- tetragonal thallium monotelluride [I-4], (130) facet: ML-r2SCAN+rVV10 surface energy 0.3 J/m²
- monoclinic Fr2Mg3H8 [C2/m], (021) facet: ML-r2SCAN meta-GGA surface energy 0.2 J/m²
- tetragonal Ge2TeP14Ru14Se7 [I-42m], (110) facet: ML-r2SCAN+rVV10 surface energy 1.5 J/m²
- rhombohedral NaNbSe3 [R-3], (10-14) facet: ML-r2SCAN meta-GGA surface energy 0.2 J/m²
- tetragonal Li2Ir2PoAl2Si [P-4m2], (101) facet: ML-r2SCAN meta-GGA surface energy 0.8 J/m²
- triclinic BaAlGe5O2N7 [P1], (010) facet: ML-r2SCAN meta-GGA surface energy 1.6 J/m²
- monoclinic Ti3C2O [C2/m], (001) facet: ML-r2SCAN meta-GGA surface energy 2.3 J/m²
- monoclinic InSb3O6 [P21/c], (100) facet: ML-r2SCAN+rVV10 surface energy 0.3 J/m²